Learned estimates of DFT results for real and hypothetical materials (not calculations):

ML-r2SCAN+rVV10 gives a fluorite-type NiSi$_{2}$(110)/orthorhombic perovskite NaMgF$_{3}$(101) stack a shortest nearest-neighbor distance across the interface of 1.93 angstrom. ML-r2SCAN+rVV10 predicts that an orthorhombic BiF$_{3}$(010)/tetragonal CdZnTe$_{2}$(100) [zincblende (110)] stack has a shortest nearest-neighbor distance across the interface of 2.15 angstrom. ML-r2SCAN+rVV10 gives a tetragonal Ba$_{2}$ZrO$_{4}$(001)/fcc Ni(100) stack a shortest nearest-neighbor distance across the interface of 1.98 angstrom. ML-r2SCAN+rVV10 gives an orthorhombic AlInN$_{2}$(010) [wurtzite (10-10)]/cubic HfC(100) stack a shortest nearest-neighbor distance across the interface of 2.13 angstrom. ML-r2SCAN+rVV10 predicts that Fm-3m HfN(100) on R-3 Y6WO12(11-20) has a shortest nearest-neighbor distance across the interface of 2.02 angstrom. ML-r2SCAN+rVV10 gives Fm-3m LaP(100) on Pnma MoO3(100) a shortest nearest-neighbor distance across the interface of 2.45 angstrom. ML-r2SCAN+rVV10 predicts that a rock-salt LiI(100)/L21 Co$_{2}$MnAl(110) stack has a shortest nearest-neighbor distance across the interface of 2.52 angstrom. ML-r2SCAN+rVV10 predicts that a hexagonal NiAs(10-10)/chalcopyrite CuAlTe$_{2}$(001) stack has a shortest nearest-neighbor distance across the interface of 2.41 angstrom.